Estimated by a model fitted to DFT

crystal, symmetry, case, functional, binding energy of the pair in charge state -3 [eV]
monoclinic HfO2, P21/c, Be_Hf-H_i pair, ML-HSE06, 0.02